Estimated by a model fitted to DFT

With ML-estimated r2SCAN+rVV10, we obtain for NaI (110) [Fm-3m]/BeO (11-20) [P6_3mc] a work of separation of 0.3 J/m². With ML-estimated r2SCAN+rVV10, we obtain for P42/mnm RuO2(100) on Pm-3m CoGa(111) a work of separation of 2.8 J/m². Calculations on CsPbBr3 (110) [Pm-3m]/BeTe (110) [F-43m] with ML-estimated r2SCAN+rVV10 yield a work of separation of 0.4 J/m². Calculations on Fd-3m SrPd2(100) on Cmc21 Ca3Ti2O7(100) with ML-estimated r2SCAN+rVV10 (remark: this method failed a lab check: work of separation) yield a work of separation of 1.3 J/m². Calculations on NiSb (10-10) [P6_3/mmc]/Ti3AlN (100) [Pm-3m] with ML-estimated r2SCAN+rVV10 yield a work of separation of 2 J/m². With ML-estimated r2SCAN+rVV10, we obtain for Fd-3m LuIr2(110) on Cmcm HfSi2(010) a work of separation of 5 J/m². With ML-estimated r2SCAN+rVV10, we obtain for Ta (110) on a TaN (11−20) (ε-TaN type) substrate (remark: this method has passed no lab check, and failed one on pairs that react) a work of separation of 4.2 J/m². Calculations on AuSn4 (010) [Ccce]/Ta2C (0001) [P-3m1] with ML-estimated r2SCAN+rVV10 yield a work of separation of 3.2 J/m². Calculations on Co (0001) on a baryte-structured BaSO4 (100) substrate with ML-estimated r2SCAN+rVV10 (remark: this method failed a lab check: a work of adhesion's change between two substrates) yield a work of separation of 0.5 J/m². With ML-estimated r2SCAN+rVV10, we obtain for P21/c Co2Al9(001) on P42/mnm GeO2(100) (remark: this method failed a lab check: work of separation) a work of separation of 2 J/m². Calculations on P4/mbm Hf3Si2(100) on P42/nmc Nb4O5(100) with ML-estimated r2SCAN+rVV10 yield a work of separation of 3.9 J/m². With ML-estimated r2SCAN+rVV10, we obtain for Ag (110) [Fm-3m]/Ru (10-10) [P6_3/mmc] a work of separation of 2.9 J/m².